Estimates only: a machine-learned model predicted what each named method would give, and no value below is a calculation or measurement. Some random noise has been added.

The surrogate HSE06 number for the capture energy (drop in energy on adding one neutral interstitial to the neutral cluster) of the Cu_i defect bound to a vacancy whose nearest neighbours include one N in germanium is about 3.3 eV.
Modelling an extra Zr atom between lattice sites directly beside the Ga_B substitutional defect in BN (F-43m) with surrogate HSE06, one finds that the binding energy (cost of moving the two defects far apart, all species neutral) is about 0.2 eV.
For reference, the surrogate r2SCAN interfacial dopant segregation energy for interstitial Pd at the interface that Si(110) forms with CaGe (remark: an idealized interface) is -2.0 eV.
Next is the Sn(100)/V-ended cubic perovskite-type SrVO3(001) boundary decorated with N at a coverage of 0.25 ML (remark: not checked against measurements), where surrogate r2SCAN puts the relaxed work of separation (impurity left on the energetically preferred surface) at 0.62 J/m².
This section concerns interstitial Co and an extra Cl atom between lattice sites side by side in Ga2O3, whose neutral complex binding energy in surrogate HSE06 is about 3.1 eV.
Turning to wurtzite GaN with the C interstitial sitting right next to interstitial N, the surrogate HSE06 binding energy (cost of moving the two defects far apart, all species neutral) amounts to about 2.68 eV.
Property: total binding energy (fully separated minus clustered, neutral charge states throughout); system: the InC3V cluster in Si (Fd-3m); surrogate HSE06 value: 2.6 eV.
We report the surrogate HSE06 binding energy for monoclinic HfO2 containing a single W interstitial and one Nb atom in place of a host Hf atom as nearest neighbours (remark: all defects neutral) as about 1.13 eV.
Checked the surrogate HSE06 neutral complex binding energy for an interstitial Ta atom in the first coordination shell of N substituting for O in Y2O3 (Ia-3) and got about 5.0 eV.
When the first-neighbour pair formed by the O-on-N substitution and substitutional Sr on the Ga site in GaN (P63mc) is treated with surrogate HSE06, the pairing energy (isolated neutral defects minus neutral pair, positive if bound) is 4.1 eV.
Modelling Sb at a site normally held by Si at the interface of amorphous Y2O3 on SiGe(001) (remark: an idealized interface; a learned potential made the glass) with surrogate r2SCAN, one finds that the solute segregation energy (energy with the dopant at its preferred interface site less that with it in the semiconductor) is -0.6 eV.
The short answer is that the surrogate HSE06 neutral-pair binding energy (positive when the pair is more stable than its separate neutral parts) for the first-neighbour pair formed by one Ba atom in place of a host C atom and substitutional Sr on the C site in C (Fd-3m) is 2.70 eV.
The surrogate HSE06 pair stabilization energy (energy saved by combining two neutral defects into a neutral complex) for O substituting for As adjacent to one Ag atom in an interstitial position in GaAs (F-43m) is about 1.2 eV.
What does surrogate r2SCAN give for the relaxed work of separation (cost per unit area of detaching the film, with the impurity on the more favourable face) of K(110) bonded to tungsten carbide-type MoC(10-11) with O at a dose of 1.2e15 cm^-2 in between (remark: not checked against measurements)? 2.1 J/m².
Turning to interstitial Mo and F on a host lattice site side by side in germanium, the surrogate HSE06 binding energy (drop in energy from two distant neutral defects to one neutral pair) amounts to 2.2 eV.
